Estimated by a model fitted to DFT

| Crystal | Functional | Remark | Ideal work of separation [J/m^2] |
|---|---|---|---|
| TaSi2(10-10) deposited on CsF(110) | ML-predicted r²SCAN+rVV10 | this method failed a lab check: work of separation | 1.3 |
| Sm2O2Se(01-11) deposited on Bi2Se3O10(100) | ML-predicted r²SCAN+rVV10 | - | 0.8 |
| HfB2(10-11) deposited on PbF4(001) | ML-predicted r²SCAN+rVV10 | this method failed a lab check: work of separation | 4.1 |
| ZrW2(110) deposited on FePt(100) | ML-predicted r²SCAN+rVV10 | - | 6 |
| rhombohedral LaAlO3(10-14) deposited on GdGaO3(001) | ML-predicted r²SCAN+rVV10 | - | 3.7 |
| CuSe2(010) deposited on CaTi2O4(001) | ML-predicted r²SCAN+rVV10 | - | 1.5 |
| B(10-11) deposited on BiF3(100) | ML-predicted r²SCAN+rVV10 | - | 2.9 |
| I4/mcm Mo2B(211) on Cmcm LaRh(001) | ML-predicted r²SCAN+rVV10 | - | 3 |
| LuVO4(100) deposited on K2PtCl6(111) | ML-predicted r²SCAN+rVV10 | - | 0.5 |
| Nb2GaC(0001) deposited on orthorhombic CaSnO3(100) | ML-predicted r²SCAN+rVV10 | this method failed a lab check: work of separation | 3.8 |
| Fd-3m LuRh2(110) on P6/mmm ZrB2(11-20) | ML-predicted r²SCAN+rVV10 | - | 4.8 |
| Sr2Nb2O7(010) deposited on Ca2SiO4(100) | ML-predicted r²SCAN+rVV10 | - | 1 |
| Nb5Se4(110) deposited on TiC(100) | ML-predicted r²SCAN+rVV10 | - | 1.2 |
| Pm-3m ThRh3(100) on P4/mmm MnPt(001) | ML-predicted r²SCAN+rVV10 | - | 6 |
| P63/mcm Zr5Si3(0001) on Amm2 La4O4Se3(100) | ML-predicted r²SCAN+rVV10 | this method failed a lab check: work of separation | 1.6 |
| C2/m Ni3Sn4(100) on Pnma Sr2Si(001) | ML-predicted r²SCAN+rVV10 | this method failed a lab check: work of separation | 1.9 |